Learned estimates of DFT results for real and hypothetical materials (not calculations)

We ran ML-r2SCAN meta-GGA on triclinic CsNaCr2TeSeS2 in P-1, triclinic and found that its hole density of states mass is 2.5 m_e.